Machine-learning estimates for real and hypothetical materials (not first-principles results).

Rh(111) coating on LiYF4(101) by ML-r²SCAN+rVV10 (remark: this method failed a lab check) → work of adhesion (at most twice the metal's surface energy) 0.55 J/m²
Sn(100) on SrF2(110) (fluorite structure) by ML-r²SCAN+rVV10 (remark: this method failed a lab check) → work of adhesion (at most twice the metal's surface energy) 0.341 J/m²
W(110) on SiC(110) (zinc blende structure) by ML-r²SCAN+rVV10 (remark: this method failed a lab check) → work of adhesion (at most twice the metal's surface energy) 4.25 J/m²
Rh(111) on Nb-ended Nb2AlC(0001) (211 MAX structure) by ML-r²SCAN+rVV10 (remark: this method failed a lab check) → work of adhesion (at most twice the metal's surface energy) 5.5 J/m²